ML-DFT (r2SCAN) gives crystalline V3TcN4 on amorphous HfSiO4 with 7 O/nm² between them (remark: a learned potential made the glass; this method failed a lab check) a Φ_m,eff of 5.97 eV.
ML-r2SCAN on a learned potential's paths predicts that V_Si migration in ScSi2 (space group P6222, no. 180) (path: the easiest) has a barrier height for migration of 0.31 eV.